Estimated by a model fitted to DFT

formula  system  functional  remark  transition level ε(2−/4−) measured from the VBM [eV]
hafnon (hafnium(IV) silicate)  complex formed by a tantalum-for-hafnium substitution and a scandium-for-silicon substitution  surrogate hybrid DFT (HSE06)  shallow levels aren't counted  6.88